Please note that all values here are machine-learned estimates of the indicated method's results, not actual calculations or measurements. Some random noise has been added.

For the Cr(110)/fluorite-type CaF2(111) junction incorporating a sheet density of 7.9e14 C atoms per cm² (remark: not checked against measurements), we find the ML-estimated r2SCAN relaxed film-substrate work of separation to be 0.5 J/m².
The ML-estimated r2SCAN+rVV10 functional places the work of separation for Bi(0001) on MgB-ended MgB2(10-14) (aluminium diboride structure) with B impurities at 2.9e14 cm⁻² trapped beneath the film (remark: this method has passed no lab check, and failed one on pairs that react) at 1.28 J/m².
Result for Pd(001) bonded to TiN(001) (rock salt structure) with 1.3e15 Cl atoms per square centimetre in between (remark: this method has passed no lab check, and failed one on pairs that react), ML-estimated r2SCAN+rVV10 level, relaxed work of separation: 2.2 J/m2.
Evaluating the relaxed work of separation (impurity left on the energetically preferred surface) for Nb(110)/zircon-type HfSiO4(101) with 12.0 B atoms per square nanometre between film and substrate (remark: this method failed a lab check: a work of adhesion's change between two substrates) with ML-estimated r2SCAN+rVV10 gives about 1.37 J/m2.
We consider the Co(0001)-on-TaN-ended Ta2N(-12-11) (ε-Fe2N structure) interface carrying Cl at 10.8 atoms per nm² (remark: this method has passed no lab check, and failed one on pairs that react), for which the ML-estimated r2SCAN+rVV10 relaxed work of separation (cost per unit area of detaching the film, with the impurity on the more favourable face) is about 1.1 J/m².
In ML-estimated r2SCAN, the work of separation (relaxed separated slabs minus the joined interface, per unit area, with the impurity on its preferred side) associated with the interface between In(101) and Al-ended 211 MAX-type Ta2AlC(0001) containing N at a dose of 6.1e14 cm^-2 (remark: not checked against measurements) is about 0.81 J/m2.
Result for In(101) deposited over an amount of H equivalent to 2/3 ML on MoSi-ended Mo3Si(001) (A15 structure) (remark: this method has passed no lab check, and failed one on pairs that react), ML-estimated r2SCAN+rVV10 level, relaxed separation energy per unit area: about 1.0 J/m².
With exchange and correlation described by ML-estimated r2SCAN+rVV10, the work of separation for the Pd(001)/rutile-type RuO2(101) stack with 12.3 atoms/nm² of C between the layers (remark: this method has passed no lab check, and failed one on pairs that react) is 2.3 J/m2.
Modelling Rh(111)/α-cristobalite-type SiO2(101) with F at 0.17 monolayer coverage between film and substrate (remark: this method failed a lab check: a work of adhesion's change between two substrates) with ML-estimated r2SCAN+rVV10, one finds that the relaxed separation work (lower of the values for leaving the impurity on the film or on the substrate) is 0.4 J/m².
